Estimates for ideal, clean interfaces

Pm-3m ThRh₃(110) deposited on Pbcn FeAl₃Si₂(001) by estimated r2SCAN+rVV10 -> work of separation 4.96 J m-2
I4/mcm Cr₅B₃(101) deposited on Fm-3m CoSi₂(110) by estimated r2SCAN+rVV10 -> work of separation 4.6 J m-2
P4/nmm LaSF(001) deposited on Amm2 BaTiO₃(010) by estimated r2SCAN+rVV10 -> work of separation 1.39 J m-2
Pbca ZnAs(010) on F-43m ErNiSb(110) by estimated r2SCAN+rVV10 -> work of separation 1.52 J m-2
Rh(111) bonded to NbO(110) by estimated r2SCAN+rVV10 (remark: this method has passed no lab check, and failed one on pairs that react) -> work of separation 3.78 J m-2
Pnnm Ti2Se(100) on Fd-3m Ge(111) by estimated r2SCAN+rVV10 (remark: this method failed a lab check: work of separation) -> work of separation 2.19 J m-2
Pt(111) on MoSi2(110) (molybdenum disilicide structure) by estimated r2SCAN+rVV10 (remark: this method has passed no lab check, and failed one on pairs that react) -> work of separation 4.23 J m-2
Pm-3m ThRh₃(110) deposited on I4₁/amd Mg₂NF(001) by estimated r2SCAN+rVV10 (remark: this method failed a lab check: work of separation) -> work of separation 2.13 J m-2
Tl(0001) bonded to TiB(210) by estimated r2SCAN+rVV10 (remark: this method has passed no lab check, and failed one on pairs that react) -> work of separation 1.68 J m-2
Fm-3m Cu(100) deposited on Fm-3m Ca(111) by estimated r2SCAN+rVV10 -> work of separation 2.19 J m-2
Pm-3m ScRh3(111) on P21/c MoO2(10-1) by estimated r2SCAN+rVV10 -> work of separation 2.93 J m-2
Rh(001) on YF3(111) (β-YF3 structure) by estimated r2SCAN+rVV10 (remark: this method failed a lab check: a work of adhesion's change between two substrates) -> work of separation 0.74 J m-2
Ia-3 AgSbF₆(110) deposited on Fm-3m Rb₂O(110) by estimated r2SCAN+rVV10 -> work of separation 1.03 J m-2
La(001) bonded to B-terminated YB₂(0001) by estimated r2SCAN+rVV10 (remark: this method has passed no lab check, and failed one on pairs that react) -> work of separation 4.46 J m-2
P6₃/mmc Mg(10-11) deposited on Pm-3m NbO(100) by estimated r2SCAN+rVV10 -> work of separation 2.14 J m-2
Cd(0001) bonded to SrMoO₄(112) by estimated r2SCAN+rVV10 (remark: this method failed a lab check: a work of adhesion's change between two substrates) -> work of separation 0.42 J m-2
I4/mcm Hf₂Ge(211) deposited on I4/mmm TiAl₃(001) by estimated r2SCAN+rVV10 -> work of separation 3.33 J m-2
P6/mmm YbSi₂(11-21) deposited on Im-3m Fe(100) by estimated r2SCAN+rVV10 -> work of separation 4 J m-2
P6₃/mmc Hf(0001) deposited on P3₂21 SiO₂(01-11) by estimated r2SCAN+rVV10 (remark: this method failed a lab check: work of separation) -> work of separation 2.73 J m-2
Fd-3m YNi2(111) on P4/mbm Ta3B2(110) by estimated r2SCAN+rVV10 -> work of separation 3.95 J m-2
Pm-3m PaIr₃(100) deposited on Im-3m Na(110) by estimated r2SCAN+rVV10 -> work of separation 1.89 J m-2
F-43m TmNiSb(110) deposited on P2₁/c TaON(100) by estimated r2SCAN+rVV10 -> work of separation 1.53 J m-2
Fm-3m Cu(110) on P-4m2 AlGaAs2(100) [zincblende (110)] by estimated r2SCAN+rVV10 (remark: this method failed a lab check: work of separation) -> work of separation 1.74 J m-2
Cmc2₁ BaZnF₄(010) deposited on R-3m KPrS₂(10-14) by estimated r2SCAN+rVV10 -> work of separation 0.6 J m-2
Im-3m Cr(111) deposited on P6₂22 TaGe₂(0001) by estimated r2SCAN+rVV10 -> work of separation 3.31 J m-2
Fm-3m Pt(100) deposited on I4/m Hf₅Te₄(110) by estimated r2SCAN+rVV10 -> work of separation 3.11 J m-2
Fd-3m LuIr2(111) on I4/mcm CoSn2(110) by estimated r2SCAN+rVV10 -> work of separation 3.34 J m-2
P63/mmc Ti(0001) on I-42d SiO2(110) by estimated r2SCAN+rVV10 (remark: this method failed a lab check: work of separation) -> work of separation 3.08 J m-2
Fm-3m Co(100) deposited on Pm-3m Rb₃AuO(100) by estimated r2SCAN+rVV10 (remark: this method failed a lab check: work of separation) -> work of separation 0.84 J m-2
P4132 Mo3Al2C(100) on P4/nmm TaMoN(001) by estimated r2SCAN+rVV10 -> work of separation 2.84 J m-2
R-3m B₁₃C₂(01-12) deposited on Pbca HfO₂(011) by estimated r2SCAN+rVV10 (remark: this method failed a lab check: work of separation) -> work of separation 3.04 J m-2
P4₂/mnm Ti₂N(110) deposited on I4₁md TaP(001) by estimated r2SCAN+rVV10 -> work of separation 4.34 J m-2